# Values estimated by a neural network (not simulated directly)

[ML-r2SCAN+rVV10] amorphous Ta94Ge6 oxide (remark: a learned potential made the glass): volumetric mass density = 7.29 g/cm3
[ML-r2SCAN+rVV10] amorphous B71Li23Si6 oxide (remark: a learned potential made the glass): volumetric mass density = 2.07 g/cm3
[ML-r2SCAN+rVV10] glassy Ti-Ge-Nb-O (cation ratio Ti:Ge:Nb = 49:26:25) (remark: a learned potential made the glass): volumetric mass density = 4.07 g/cm3
[ML-r2SCAN+rVV10] glassy Al-P-O (cation ratio Al:P = 58:42) (remark: a learned potential made the glass): volumetric mass density = 2.67 g/cm3
[ML-r2SCAN+rVV10] glassy Na-Hf-La-Ti-O (cation ratio Na:Hf:La:Ti = 41:29:19:11) (remark: a learned potential made the glass): volumetric mass density = 5.84 g/cm3
[ML-r2SCAN+rVV10] glassy La19Si14.9Zr7.5O29.3N29.3 (remark: a learned potential made the glass): volumetric mass density = 5.23 g/cm3
[ML-r2SCAN] melt-quenched amorphous iron-tantalum-phosphorus (87 at.% Fe, 4 at.% Ta and 9 at.% P) (remark: a learned potential made the glass): volumetric mass density = 7.97 g/cm3
[ML-r2SCAN+rVV10] glassy Sn-Ge-W-O (cation ratio Sn:Ge:W = 50:32:18) (remark: a learned potential made the glass): volumetric mass density = 5.67 g/cm3
[ML-r2SCAN+rVV10] glassy Sn-Ga-In-Zr-O (cation ratio Sn:Ga:In:Zr = 71:15:7:7) (remark: a learned potential made the glass): volumetric mass density = 6.37 g/cm3
[ML-r2SCAN+rVV10] glassy Si-Zn-Zr-O (cation ratio Si:Zn:Zr = 49:37:14) (remark: a learned potential made the glass): volumetric mass density = 3.69 g/cm3
[ML-r2SCAN] amorphous Zr69Fe31 (remark: a learned potential made the glass): volumetric mass density = 6.85 g/cm3
[ML-r2SCAN+rVV10] amorphous As37Sr22Se25S16 (remark: a learned potential made the glass): volumetric mass density = 4.41 g/cm3